formula; space group; case; functional; remark; result
amorphous Ag72Si22Zn6 oxide; -; -; ML-r2SCAN with HSE06's shift; "a learned potential made the glass; this method failed a lab check"; predicted optical band gap E_g from the Tauc plot 2.31 eV
Pt₄Nb₃Zr₂; P1̄; (013̄)-oriented surface; ML-PBEsol; -; work function 4.35 eV